Machine-learning estimates, not calculations

compound & functional & remark & work of separation [J/m²] \\
\hline
cubic TbNiSb(100) on top of PbFCl-type NdSF(001) & estimated r2SCAN+rVV10 & - & 1.41 \\
Cmcm NbB(001) on I4/mcm Hf2Ge(101) & estimated r2SCAN+rVV10 & - & 4.12 \\
orthorhombic Cu2SnTe3(101) on top of cubic TiRu(111) & estimated r2SCAN+rVV10 & - & 3.05 \\
cubic RuAl(100) on top of orthorhombic SrZnO2(001) & estimated r2SCAN+rVV10 & this method failed a lab check: work of separation & 2.26 \\
P4/nmm LaCuOS(001) on P4/nmm LaOF(100) & estimated r2SCAN+rVV10 & - & 1.09 \\
P63/mcm Hf5Si3(10-10) on P63/mmc Cd(0001) & estimated r2SCAN+rVV10 & - & 2.63 \\
cubic TiN(100) on top of tetragonal SrTiN2(001) & estimated r2SCAN+rVV10 & this method failed a lab check: work of separation & 0.76 \\
antifluorite Be2C(111) on top of cubic GaAs(111)A & estimated r2SCAN+rVV10 & - & 0.59 \\